Properties predicted by machine learning (not calculations):

Compound	Symmetry	Method	C_abs/V of a small sphere in water (700–1350 nm) [μm²/μm³]
OSc3Zr	R-3c, rhombohedral	ML-r2SCAN	6.09
AuIn2Zr3	P4/mmm, tetragonal	ML-r2SCAN	6.61
GdGeZr	I4/mmm, tetragonal	ML-r2SCAN	5.82
Cu3GeLa2Pt4	C2/m, monoclinic	ML-r2SCAN	5.42